Estimated by a model fitted to DFT

estimated r²SCAN+rVV10 gives Nb$_{6}$C$_{5}$ (021)/TiAl (001) a work of separation per unit area of 4.7 J/m2.
estimated r²SCAN+rVV10 predicts that Hf$_{2}$S (10$\bar{1}$2)/TaN (10$\bar{1}$0) [P$\bar{6}$m2] has a work of separation per unit area of 3.3 J/m2.
estimated r²SCAN+rVV10 gives Pm-3m ThRh3(110) on Fd-3m Lu2Ti2O7(110) (remark: this method failed a lab check: work of separation) a work of separation per unit area of 1.6 J/m2.
estimated r²SCAN+rVV10 predicts that Cd (0001)/ScNbO$_{4}$ (110) (remark: this method failed a lab check: work of separation) has a work of separation per unit area of 0.4 J/m2.
estimated r²SCAN+rVV10 gives HfTe$_{3}$ (001)/MnGa (001) a work of separation per unit area of 1.8 J/m2.
estimated r²SCAN+rVV10 predicts that VN (100)/SrGa$_{4}$ (112) has a work of separation per unit area of 1 J/m2.
estimated r²SCAN+rVV10 gives IrGe (011)/Sb$_{2}$Te$_{2}$Se (0001) (remark: this method failed a lab check: work of separation) a work of separation per unit area of 0.6 J/m2.
estimated r²SCAN+rVV10 gives ferroelectric orthorhombic ZrO$_{2}$ (110)/InF$_{3}$ (10$\bar{1}$4) a work of separation per unit area of 2.9 J/m2.
estimated r²SCAN+rVV10 predicts that Al(001) on HfO2(110) (polar orthorhombic hafnia structure) (remark: this method failed a lab check: a work of adhesion's change between two substrates) has an interface separation energy of 1.6 J/m2.
estimated r²SCAN+rVV10 predicts that YbIn (110)/CaSc$_{2}$O$_{4}$ (001) (remark: this method failed a lab check: work of separation) has a work of separation per unit area of 1.4 J/m2.
estimated r²SCAN+rVV10 gives TiB (101)/CuPN$_{2}$ (100) (remark: this method failed a lab check: work of separation) a work of separation per unit area of 4.9 J/m2.
estimated r²SCAN+rVV10 gives ZrGe$_{2}$ (021)/MoP (10$\bar{1}$0) a work of separation per unit area of 1.8 J/m2.